{"compound": "Au₂NiTi", "space_group": "Fm3̄m, cubic", "method": "ML-r2SCAN", "shear modulus G [GPa]": 33.5}
{"compound": "amorphous Ge34As18Se34Te14", "method": "ML-r²SCAN+D3", "remark": "a learned potential made the glass", "predicted gap without tail states [eV]": 1.27}